| formula | space group | case | theory | result |
|---|---|---|---|---|
| Be2SnGeP4 | P1 | - | ML-r2SCAN meta-GGA | predicted electronic band gap 1.02 eV |
| ScAm6O12 | R-3 | (02-21) surface | ML-r2SCAN meta-GGA | work function φ 4.30 eV |
| NaBr (100)/GaAs (110), coincidence cell 2 | - | - | ML-r2SCAN+rVV10 with HSE06 band edges | valence band discontinuity ΔE_v (positive if higher in the film) -2.29 eV |
| In3GaAs4 | P-43m | Ga and In on each other's sites, charge: 0 | ML-r2SCAN+rVV10 | close anti-site pair energy -0.11 eV |